Estimated by a model fitted to DFT

{"compound": "tetragonal Mo5Si3 (100) on a cubic BaS (100) substrate", "method": "estimated r2SCAN+rVV10", "remark": "this method failed a lab check: work of separation", "work of interfacial separation [J m-2]": 1.53}